Estimated by a model fitted to DFT

Task: estimate the surrogate r2SCAN+rVV10 result for monoclinic LaVO4 (010) with a cubic Ca3SnO (110) overlayer.
Answer: W_sep 1.09 J m⁻²

Task: estimate the surrogate r2SCAN+rVV10 result for corundum-type Mg4Nb2O9 (0001) with a rhombohedral Ga2O3 (0001) overlayer.
Answer: W_sep 2.2 J m⁻²

Task: estimate the surrogate r2SCAN+rVV10 result for hexagonal Nb3Te4 (10-10) with a B2 VTc (111) overlayer.
Answer: W_sep 3.03 J m⁻²

Task: estimate the surrogate r2SCAN+rVV10 result for tetragonal Ni3P (101) with a hexagonal TaSi2 (10-10) overlayer.
Answer: W_sep 3.88 J m⁻²

Task: estimate the surrogate r2SCAN+rVV10 result for Fm-3m Co(100) on Pm-3m HoMg(100).
Answer: W_sep 3.21 J m⁻²

Q: What does surrogate r2SCAN+rVV10 give for cubic InAs (110) with an orthorhombic CaH2 (001) overlayer?
A: The W_sep is 0.88 J m⁻².

Task: estimate the surrogate r2SCAN+rVV10 result for CoAl (110) on a GaN (11−20) substrate (remark: this method failed its lab check).
Answer: W_sep 2.09 J m⁻²

Task: estimate the surrogate r2SCAN+rVV10 result for β-Lu2Si2O7 (010) with a hexagonal TaSi2 (10-10) overlayer (remark: this method failed a lab check: work of separation).
Answer: W_sep 1.85 J m⁻²

Task: estimate the surrogate r2SCAN+rVV10 result for orthorhombic YGe3 (010) with a pyrite-type PdAs2 (100) overlayer.
Answer: W_sep 2.3 J m⁻²

Q: What does surrogate r2SCAN+rVV10 give for cubic ScAs (100) with a hexagonal Mg (10-10) overlayer?
A: The W_sep is 1.12 J m⁻².

Q: What does surrogate r2SCAN+rVV10 give for Im-3m K(110) on P63/mcm Ti5Si3(10-10)?
A: The W_sep is 1.12 J m⁻².

Task: estimate the surrogate r2SCAN+rVV10 result for rutile CoF2 (101) with an orthorhombic PdF4 (100) overlayer.
Answer: W_sep 1.17 J m⁻²

Task: estimate the surrogate r2SCAN+rVV10 result for cubic LiBr (100) with a hexagonal NiSb (10-10) overlayer (remark: this method failed a lab check: work of separation).
Answer: W_sep 0.23 J m⁻²

Task: estimate the surrogate r2SCAN+rVV10 result for hexagonal Zr5Al3C (10-10) with a fcc Pt (100) overlayer.
Answer: W_sep 5.94 J m⁻²

Q: What does surrogate r2SCAN+rVV10 give for zinc-blende ZnTe (110) with a tetragonal NiF2 (101) overlayer?
A: The W_sep is 0.28 J m⁻².

Task: estimate the surrogate r2SCAN+rVV10 result for A15 Nb3Au (100) with a perovskite Ti3AlC (100) overlayer.
Answer: W_sep 3.85 J m⁻²